Q: What does ML-DFT-r2SCAN give for the neutral tin vacancy in tetragonal magnesium rhodium tin germanide Mg2Rh4SnGe (P4/mmm, tetragonal) (tin-rich environment)?
A: The energy of formation is 2.45 eV.

Q: What does ML-DFT-r2SCAN give for the neutral lithium vacancy in triclinic Mo11Li21O4S40 (P1, triclinic) (lithium-rich environment)?
A: The energy of formation is 3.05 eV.

Q: What does ML-DFT-r2SCAN give for the neutral oxygen vacancy in monoclinic C7H11Cl3O (P21, monoclinic) (oxygen-rich environment)?
A: The energy of formation is 2.82 eV.

Task: estimate the ML-r²SCAN+U result for the neutral oxygen vacancy in orthorhombic Co2BaGeO6 (Pca21, orthorhombic) (oxygen-rich environment).
Answer: energy of formation 2.48 eV

Q: What does ML-DFT-r2SCAN give for a neutral O vacancy in ScCrAsO5 (P2) (O-rich)?
A: The energy of formation is 2.96 eV.

Task: estimate the ML-DFT-r2SCAN result for the neutral arsenic vacancy in tetragonal hafnium arsenide HfAs (I41md, tetragonal) (arsenic-rich environment).
Answer: energy of formation 3.97 eV

Q: What does ML-DFT-r2SCAN give for the neutral nitrogen vacancy in hexagonal strontium chromium nitride Sr3CrN3 (P63/m, hexagonal) (nitrogen-rich environment)?
A: The energy of formation is 3.03 eV.

Q: What does ML-DFT-r2SCAN give for the neutral copper vacancy in tetragonal Cu2LiAsSe4 (I-42m, tetragonal) (copper-rich environment)?
A: The energy of formation is 0.49 eV.

Task: estimate the ML-DFT-r2SCAN result for the neutral copper vacancy in tetragonal CuSrSeF (P4/nmm, tetragonal) (copper-rich environment).
Answer: energy of formation -0.02 eV

Task: estimate the ML-r²SCAN+rVV10 result for the neutral sulfur vacancy in orthorhombic PrPS (Pnma, orthorhombic) (sulfur-rich environment).
Answer: energy of formation 3.96 eV

Task: estimate the ML-DFT-r2SCAN result for a neutral Nb vacancy in Mg3MnNb8 (P3m1) (Nb-rich).
Answer: energy of formation 2.02 eV

Task: estimate the ML-DFT-r2SCAN result for the neutral oxygen vacancy in rhombohedral cesium aluminum oxide CsAl15O24 (R3, rhombohedral) (oxygen-rich environment).
Answer: energy of formation 1.33 eV

Task: estimate the ML-r²SCAN+rVV10 result for a neutral Cu vacancy in TiCuTe2 (P2/m) (Cu-rich).
Answer: energy of formation -0.07 eV

Q: What does ML-DFT-r2SCAN give for a neutral Al vacancy in AlAsO3 (R-3) (Al-rich)?
A: The energy of formation is 11.81 eV.

Task: estimate the ML-DFT-r2SCAN result for the neutral platinum vacancy in tetragonal Ti-Pt-Cu compound TiPt2Cu (P4/mmm, tetragonal) (platinum-rich environment).
Answer: energy of formation 2.20 eV

Q: What does ML-DFT-r2SCAN give for the neutral molybdenum vacancy in tetragonal Pr-Mo-Ir compound PrMo2Ir2 (I4/mmm, tetragonal) (molybdenum-rich environment)?
A: The energy of formation is 1.88 eV.

Task: estimate the ML-DFT-r2SCAN result for the neutral hafnium vacancy in tetragonal hafnium palladium telluride Hf5Pd25Te8 (I4/m, tetragonal) (hafnium-rich environment).
Answer: energy of formation 4.20 eV

Q: What does ML-DFT-r2SCAN give for the neutral sulfur vacancy in trigonal gallium(II) sulfide (P31, trigonal) (sulfur-rich environment)?
A: The energy of formation is 2.96 eV.

Q: What does ML-DFT-r2SCAN give for a neutral Y vacancy in YHg2 (P6/mmm) (Y-rich)?
A: The energy of formation is 2.21 eV.

Q: What does ML-DFT-r2SCAN give for the neutral nitrogen vacancy in orthorhombic zirconium titanium nitride ZrTi8N3 (Immm, orthorhombic) (nitrogen-rich environment)?
A: The energy of formation is 4.61 eV.

Q: What does ML-DFT-r2SCAN give for a neutral Ga vacancy in BaAuGa (P63/mmc) (Ga-rich)?
A: The energy of formation is 0.86 eV.

Task: estimate the ML-r²SCAN+U result for the neutral silicon vacancy in orthorhombic nickel orthosilicate (Pnma, orthorhombic) (silicon-rich environment).
Answer: energy of formation 12.37 eV

Task: estimate the ML-DFT-r2SCAN result for the neutral manganese vacancy in orthorhombic gadolinium manganese antimonide Gd3Mn6Sb5 (Pmmn, orthorhombic) (manganese-rich environment).
Answer: energy of formation 0.22 eV

Task: estimate the ML-DFT-r2SCAN result for the neutral oxygen vacancy in trigonal MnRb2TeO6 (P-3m1, trigonal) (oxygen-rich environment).
Answer: energy of formation 2.50 eV